ML-r2SCAN meta-GGA gives the (10-2) face of LiRh2Al in P2_1, No. 4 a WF of 4.02 eV. ML-r2SCAN meta-GGA predicts that Gd3AlVO7 in Cmm2, No. 35 has an electron effective mass m* of 1.59 m0.